ML-r²SCAN+rVV10 gives SrBr2 (P-62m) a universal elastic anisotropy index of 0.4. ML-r2SCAN gives La₂Mn₂OSr₁₃Zn₁₂ (No. 47) a universal elastic anisotropy index of 0.20. ML-r2SCAN predicts that the Zr-Cd compound ZrCd₃ (No. 221) has a universal elastic anisotropy index of 2.4. ML-r2SCAN gives InNTeZn (No. 29) a universal elastic anisotropy index of 0.20. ML-r2SCAN gives Li3GaCu18Au2 (P-1) a universal elastic anisotropy index of 0.8. ML-r²SCAN+U gives K₂Ti₅O₁₁ (potassium titanium oxide) (No. 12) a universal elastic anisotropy index of 1.0. ML-r²SCAN+rVV10 gives CdH₁₆K₂N₁₂O₁₆Ti₁₂ (No. 12) a universal elastic anisotropy index of 4. ML-r2SCAN gives the Fe-Pt-Rh-Au compound Fe₂₁Pt₁₆Rh₈Au₃ (No. 123) a universal elastic anisotropy index of 1.0.